V$_{3}$Ca$_{8}$Ge$_{6}$B$_{8}$ [P6/mmm] / ML-r2SCAN / resistivity at 300 K: 61 μΩ cm
TaTe2 [Pnma], (110) surface / ML-r2SCAN / surface energy: 0.15 J/m²
MgRh on ZnO(10-10) / ML-r²SCAN with HSE06 band edges (remark: this method failed a lab check) / electron barrier: -0.05 eV
SnAlCa [P6$_{3}$mc], migration of the Ca interstitial, path: the easiest / ML-r²SCAN on a learned potential's paths / migration barrier: 0.71 eV
RbPO$_{3}$ [R$\bar{3}$], (3$\bar{2}$$\bar{1}$2) face / ML-r²SCAN+rVV10 / ionization potential: 5.72 eV
Im-3m W(110) on R-3m KYS2(0001) / ML-r²SCAN+rVV10 with HSE06 band edges (remark: this method failed a lab check) / electron barrier: 2.97 eV
β-Al$_{0.25}$In$_{0.25}$Ga$_{1.5}$O$_{3}$/β-Al$_{0.75}$In$_{0.5}$Ga$_{0.75}$O$_{3}$, pseudomorphic on β-Al$_{0.5}$Ga$_{1.5}$O$_{3}$(001) / an ML model of a dielectric-dependent hybrid with spin–orbit coupling (remark: this method failed a lab check) / electron barrier from the first layer into the second: 0.01 eV
Cu3Ga3Te4Se2 [C2], interstitial H, in the growth that favours it most / ML-r²SCAN+rVV10 with HSE06 band edges (remark: further charges may be stable) / formation energy with Fermi level in mid gap: 1.89 eV